A fitted model's guesses for materials that may not exist (not simulated directly):

ML-r²SCAN on a learned potential's paths gives interstitial fluorine diffusion in ScNbF in Pnma, no. 62 (path: the easiest) a migration barrier E<sub>m</sub> of 1.1 eV.
ML-DFT (r2SCAN) predicts that As<sub>17</sub>Ge<sub>11</sub>Se<sub>72</sub> glass (remark: a learned potential made the glass) has a zero-frequency dielectric constant of 9.
ML-r²SCAN with HSE06 band edges predicts that GaN (0001) with a VRh overlayer (remark: this method failed a lab check) has an n-SBH of 0.9 eV.
ML-hybrid DFT (HSE06) predicts that a Bi<sub>Pb</sub> center in PbO (plumbous oxide) in P4/nmm, no. 129 (remark: further charges may be stable) has a (+/0) CTL above the VBM of 1.9 eV.
ML-DFT (r2SCAN) gives a (001) slab of C<sub>8</sub>H<sub>10</sub>MnN<sub>12</sub> in P-1, no. 2 (from the bulk band edges) a VBM depth below vacuum of 4.6 eV.
ML-HSE06 with spin–orbit coupling predicts that the GaAs<sub>1−x</sub>Sb<sub>x</sub> (x = 0.25)/In<sub>0.75</sub>Ga<sub>0.25</sub>As<sub>0.3125</sub>P<sub>0.6875</sub> heterojunction (substrate: GaAs(001)) (remark: this method failed a lab check) has a conduction band offset (second layer relative to the first layer) of -0.2 eV.
ML-hybrid DFT (HSE06) gives a (100) slab of NaZrO<sub>3</sub> in P2<sub>1</sub>/c, no. 14 (from the bulk band edges) a VBM depth below vacuum of 5.7 eV.
ML-DFT (r2SCAN) gives LaInGe3Rh3 in I4/mmm a bulk modulus B of 125 GPa.
ML-r²SCAN with HSE06 band edges predicts that HfGe2 on 3C-SiC(001) (remark: this method failed a lab check) has an n-SBH of 0.4 eV.
ML-HSEsol predicts that ScVWO<sub>7</sub> in C2/m, no. 12 has a predicted bandgap of 4.2 eV.
ML-r²SCAN+rVV10 predicts that a (0001) slab of Y<sub>8</sub>GeTe<sub>4</sub>S<sub>3</sub> in R-3m, no. 166 has a work function φ of 4.4 eV.
ML-r²SCAN+U and HSE06 gives Co<sub>3</sub>Si<sub>4</sub>O<sub>10</sub>F<sub>2</sub> in P-1, no. 2 an optical permittivity ε<sub>opt</sub> of 2.6.